Surrogate-model predictions

formula; case; method; remark; +2/+1 thermodynamic level (from VBM) [eV]
cubic BN; P on N's site next to Y on B's site; surrogate HSE06; shallow levels aren't counted; 1.12